Estimates, from a fitted model

For each compound: ML-estimated work function [electronvolts]; ML-estimated maximum zone-centre phonon frequency [meV]
Lu6Nd is 3.21, 16.9
BaMo0.08Cu0.92SeF is 4.49, 37.1
O2PbSn is 4.80, 60.7
Sr0.9La0.1B6 is 2.94, 154
Cl4Mn2Na is 4.04, 36.0
As4Zr3 is 4.16, 33.7
Zr0.8Pr0.2O2 (P21/c) is 4.74, 94.3
Ti0.9Zr0.1C is 4.33, 83.2
Ca3S4 is 3.94, 48.1
Ag2CaNd2STe4 is 4.72, 28.5
Cl6MnO22 is 5.99, 166
LiY6 is 3.17, 30.1
WO1.2Te0.8 is 4.45, 73.9
Si6W is 4.72, 56.1
Cr2O2S is 5.32, 71.4
VS3.8Ni0.2 is 5.22, 68.8